Estimates for ideal, clean interfaces

film of Bi(01-12) (R-3m) on Au(111) (Fm-3m); ML-estimated r2SCAN+rVV10; ideal work of separation 1.4 J/m²
film of Nb5Se4(110) (I4/m) on Ti(0001) (P6_3/mmc); ML-estimated r2SCAN+rVV10; ideal work of separation 2.7 J/m²
film of MgBe2N2(10-11) (P-3m1) on KInTe2(110) (I4/mcm); ML-estimated r2SCAN+rVV10; ideal work of separation 0.4 J/m²
Pca21 ZrO2(110) on P-4m2 AlInAs2(100) [zincblende (110)]; ML-estimated r2SCAN+rVV10; ideal work of separation 1.2 J/m²
film of Sc5Ge3(10-11) (P6_3/mcm) on NiB(110) (Cmcm); ML-estimated r2SCAN+rVV10; ideal work of separation 3.5 J/m²
film of Cu(100) (Fm-3m) on IrO2(110) (P4_2/mnm); ML-estimated r2SCAN+rVV10; ideal work of separation 2.5 J/m²
film of AgBr(100) (Fm-3m) on CaGeN2(001) (I-42d); ML-estimated r2SCAN+rVV10; ideal work of separation 0.9 J/m²
film of Cr5B3(112) (I4/mcm) on TiGe2(111) (Fddd); ML-estimated r2SCAN+rVV10; ideal work of separation 3.9 J/m²
film of LaPb3(111) (Pm-3m) on Pb(111) (Fm-3m); ML-estimated r2SCAN+rVV10; ideal work of separation 1.1 J/m²
film of TiAlN2(110) (P4/mmm) [rock salt (100)] on Pt(111) (Fm-3m); ML-estimated r2SCAN+rVV10; ideal work of separation 3.3 J/m²
film of ThIr5(0001) (P6/mmm) on Hf(0001) (P6_3/mmc); ML-estimated r2SCAN+rVV10; ideal work of separation 7 J/m²
Ce(111) on Mo2N(100) (anti-anatase structure); ML-estimated r2SCAN+rVV10 (remark: this method has passed no lab check, and failed one on pairs that react); ideal work of separation 3.2 J/m²
film of Ir3Ge7(110) (Im-3m) on Ag(110) (Fm-3m); ML-estimated r2SCAN+rVV10; ideal work of separation 1.9 J/m²
film of CoSi2(110) (Fm-3m) on NaO(10-10) (P-62m); ML-estimated r2SCAN+rVV10 (remark: this method failed a lab check: work of separation); ideal work of separation 2.6 J/m²
P4/mmm BaNb4O6(001) on P-4m2 AlInAs2(001) [zincblende (100)]; ML-estimated r2SCAN+rVV10 (remark: this method failed a lab check: work of separation); ideal work of separation 1.2 J/m²
film of YZn(100) (Pm-3m) on Mg(0001) (P6_3/mmc); ML-estimated r2SCAN+rVV10; ideal work of separation 1.8 J/m²